Approximate values from a learned model for known or invented materials:

Al$_{0.43}$Sb$_{0.35}$Te$_{0.07}$Se$_{0.15}$ glass by ML-r²SCAN (remark: a learned potential made the glass) → dielectric constant κ (static) 17
amorphous Y52Si45Pb3 oxide by ML-r²SCAN (remark: a learned potential made the glass) → dielectric constant κ (static) 12
Lu$_{0.52}$Ta$_{0.38}$Se$_{0.1}$ glass by ML-r²SCAN (remark: a learned potential made the glass) → dielectric constant κ (static) 17
amorphous Fe57Ti33Ta10 oxide by ML-r²SCAN (remark: a learned potential made the glass) → dielectric constant κ (static) 21